Formula; Symmetry; Case; Theory; Remark; Donor ionization energy (+1/0) [eV]
zircon-type yttrium orthovanadate; -; point defect H_i; ML-r2SCAN with HSE06 band edges; further charges may be stable; 1.2
ScInTe3; Cmc21; I on Te's site; ML-r2SCAN+rVV10 with HSE06 band edges; further charges may be stable; 0.1
CaC2; I4/mmm; N on C's site; ML-r2SCAN with HSE06 band edges; further charges may be stable; 0.0
Be2TeSe; I-42d; Te vacancy; ML-DD-RSH-CAM; further charges may be stable; 1.4
La2MoO6; I41/acd; interstitial H; ML-DD-RSH-CAM; further charges may be stable; 1.5
tetragonal TiSnO3; No. 87; point defect Sn_i; ML-HSE06; further charges may be stable; 0.7
monoclinic InZnAgTe3; No. 8; point defect Sn_In; ML-r2SCAN+rVV10 with HSE06 band edges; further charges may be stable; 0.3
cubic indium phosphide; No. 216; point defect O_P; ML-r2SCAN+rVV10 with HSE06 band edges; further charges may be stable; 0.3
orthorhombic Mg2SeS; No. 33; point defect Br_S; ML-r2SCAN+rVV10 with HSE06 band edges; further charges may be stable; 0.2
orthorhombic Al5Se3S3; No. 25; point defect S_Se; ML-r2SCAN with HSE06 band edges; further charges may be stable; 1.9
cubic NbCu3Te4; No. 215; point defect H_i; ML-r2SCAN+rVV10 with HSE06 band edges; further charges may be stable; 0.9
orthorhombic PaBe2N3; No. 36; point defect Pa_Be; ML-DD-RSH-CAM; further charges may be stable; 0.3
SrCaSn2O6; Pmn21; Hf on O's site; ML-r2SCAN with HSE06 band edges; further charges may be stable; 0.2
monoclinic calcium metaphosphate; No. 9; point defect N_O; ML-HSE06; further charges may be stable; 7.3
orthorhombic AgK2SbTe4; No. 34; point defect Te_i; ML-HSE06; further charges may be stable; 0.7
tetragonal Co5Ta4As5; No. 82; point defect O_As; ML-HSE06; further charges may be stable; 1.2
tetragonal Bi2DyO4I; No. 123; point defect Te_Bi; ML-HSE06; "further charges may be stable; 4f levels left out"; 0.4
tetragonal BeZnSi2N4; No. 82; point defect Al_Be; ML-DD-RSH-CAM; further charges may be stable; 0.2
triclinic Ge7Si25; No. 1; point defect Sb_Ge; ML-HSE06; further charges may be stable; 0.0
tetragonal AlMg2VTe4; No. 121; point defect F_Te; ML-HSE06; further charges may be stable; 1.0
tetragonal Ca4Sb2O; No. 139; point defect F_O; ML-DD-RSH-CAM; further charges may be stable; 0.0
tetragonal cadmium germanium phosphide; No. 122; point defect In_Cd; ML-HSE06; further charges may be stable; 0.0
MgCdGe2As4; I-4; Sn on Cd's site; ML-HSE06; further charges may be stable; 0.1
Mg6TiO8; Fm-3m; Cl on O's site; ML-HSE06; further charges may be stable; 1.1